Approximate values from a learned model (not calculations).

Zn-Ca-O glass (cation ratio Zn:Ca = 84:16) | ML-r2SCAN with HSE06's shift (remark: a learned potential made the glass; this method failed a lab check) | estimated Tauc gap 2.4 eV
BWON glass (24.3 at.% B, 10.9 at.% W, 56.4 at.% O and 8.4 at.% N) | ML-r2SCAN with HSE06's shift (remark: a learned potential made the glass; this method failed a lab check) | estimated Tauc gap 3.9 eV
tantalum zirconium aluminum niobium oxide glass (Zr/(Ta+Zr+Al+Nb) = 0.27, Al/(Ta+Zr+Al+Nb) = 0.2, Nb/(Ta+Zr+Al+Nb) = 0.15) | ML-r2SCAN with HSE06's shift (remark: a learned potential made the glass; this method failed a lab check) | estimated Tauc gap 4.5 eV
niobium hafnium tantalum titanium oxide glass (Hf/(Nb+Hf+Ta+Ti) = 0.23, Ta/(Nb+Hf+Ta+Ti) = 0.13, Ti/(Nb+Hf+Ta+Ti) = 0.06) | ML-r2SCAN with HSE06's shift (remark: a learned potential made the glass; this method failed a lab check) | estimated Tauc gap 4.3 eV
zirconium sodium oxide glass (Na/(Zr+Na) = 0.49) | ML-r2SCAN with HSE06's shift (remark: a learned potential made the glass; this method failed a lab check) | estimated Tauc gap 5.2 eV
tantalum tungsten germanium silicon oxide glass (W/(Ta+W+Ge+Si) = 0.16, Ge/(Ta+W+Ge+Si) = 0.14, Si/(Ta+W+Ge+Si) = 0.06) | ML-r2SCAN with HSE06's shift (remark: a learned potential made the glass; this method failed a lab check) | estimated Tauc gap 4.4 eV
W–Sb–Te glass (27 at.% W, 15 at.% Sb and 58 at.% Te) | ML-r2SCAN with HSE06's shift (remark: a learned potential made the glass; this method failed a lab check) | estimated Tauc gap 1.2 eV
Sb–Se–S glass (44 at.% Sb, 32 at.% Se and 24 at.% S) | ML-r2SCAN with HSE06's shift (remark: a learned potential made the glass; this method failed a lab check) | estimated Tauc gap 1.4 eV